Estimates for ideal, clean interfaces

formula	method	remark	ideal work of separation [J/m²]
Fd-3m ZrMo2(110) on R3c BiAlO3(11-20)	ML-r2SCAN+rVV10	this method failed a lab check: work of separation	4.1
ThTe(111) on Ca(100)	ML-r2SCAN+rVV10	-	1.1
Fm-3m Rh(111) on Fm-3m HfN(100)	ML-r2SCAN+rVV10	-	4
PtCoO2(01-12) on RbLaSe2(10-14)	ML-r2SCAN+rVV10	this method failed a lab check: work of separation	0.9
Ba(110) on C-ended W2C(110) (ζ-Fe2N structure)	ML-r2SCAN+rVV10	this method has passed no lab check, and failed one on pairs that react	2.2
Pm-3m PaIr3(100) on P63/mmc Hf3Al3C5(0001)	ML-r2SCAN+rVV10	-	4.7
Pd3Te2(010) on Ag(110)	ML-r2SCAN+rVV10	-	1.9
Im-3m Fe(100) on Cmce KO(010)	ML-r2SCAN+rVV10	this method failed a lab check: work of separation	1.6
Cr5B3(001) on Fe4N(100)	ML-r2SCAN+rVV10	-	6.8
TiSe2(0001) on TaSb2(10-1)	ML-r2SCAN+rVV10	-	0.4
Fddd TiGe2(001) on Fm-3m Au(100)	ML-r2SCAN+rVV10	-	2.3
Pt(100) on Tc(10-11)	ML-r2SCAN+rVV10	-	5.6
Pb(111) coating on ReO3(110)	ML-r2SCAN+rVV10	this method has passed no lab check, and failed one on pairs that react	0.5
LuS(100) on La2Zr2O7(110)	ML-r2SCAN+rVV10	this method failed a lab check: work of separation	1.1
ErAs(100) on LaOS(201)	ML-r2SCAN+rVV10	this method failed a lab check: work of separation	1.1
RuAl(110) coating on Cu2O(111)	ML-r2SCAN+rVV10	this method failed a lab check: a work of adhesion's change between two substrates	2.5
hexagonal NbN(10-10) on Fe3O4(100)	ML-r2SCAN+rVV10	-	2.7
YZn(110) on LaCuOS(102)	ML-r2SCAN+rVV10	this method failed a lab check: work of separation	1.6
ScGe(010) on Be(0001)	ML-r2SCAN+rVV10	-	2.2
ScPd3(111) on SrCN2(01-12)	ML-r2SCAN+rVV10	this method failed a lab check: work of separation	1
Pnma MgB4(100) on P-421m BaSe3(100)	ML-r2SCAN+rVV10	-	1.1
P(010) on ScVO4(101)	ML-r2SCAN+rVV10	-	0.4
Mo(110) on Ti5Al2C3(0001)	ML-r2SCAN+rVV10	-	4.9
CuAl2(211) on Ni3P(100)	ML-r2SCAN+rVV10	-	3.5
monoclinic MoO2(010) on V3Si(100)	ML-r2SCAN+rVV10	-	3.1
P-4m2 InGaAs2(100) [zincblende (110)] on Pm-3m BaSnO3(110)	ML-r2SCAN+rVV10	-	1.4
BaAg5(0001) on Fe3O4(111)	ML-r2SCAN+rVV10	-	2
Au(110) on ScPtSb(100)	ML-r2SCAN+rVV10	this method failed a lab check: work of separation	2.2
R-3m RbLaO2(10-14) on P21/m HfSe3(001)	ML-r2SCAN+rVV10	-	0.5
NiB(111) on Cr2AlC(0001)	ML-r2SCAN+rVV10	-	5.2
F-43m InAs(111)A on F-43m AlSb(111)A	ML-r2SCAN+rVV10	-	1.5
Pm-3m ScRh3(111) on Fm-3m Ir(100)	ML-r2SCAN+rVV10	-	5.2